At the ML-HSE06 level, Ge2SeS (space group R3m) shows an electronic permittivity of 8. According to ML-r²SCAN, SeO3 (space group Pnma, orthorhombic) has an electronic permittivity of 3.6. At the ML-r²SCAN level, TlNb3O8 (space group P21/m, monoclinic) shows an electronic permittivity by r2SCAN of 4.6. According to ML-HSE06, wurtz-stannite Cu2FeSiS4 has an electronic permittivity of 6.4.